compound & functional & Gibbs energy of GB segregation [eV] \\
\hline
Y in Al at 900 K & ML-DFT (r2SCAN) & -0.90 \\
S in Cu at 400 K & ML-DFT (r2SCAN) & -1.04 \\
N-doped Ta at 700 K & ML-DFT (r2SCAN) & -1.27 \\
Ga in Co at 400 K & ML-DFT (r2SCAN) & -0.21 \\
Ba dissolved in Co (hcp) at 550 K & ML-DFT (r2SCAN) & -2.07 \\
Bi in W at 500 K & ML-DFT (r2SCAN) & -2.33 \\
Ca in Cu at 500 K & ML-DFT (r2SCAN) & -1.39 \\
Au-doped Cu at 400 K & ML-DFT (r2SCAN) & -0.34 \\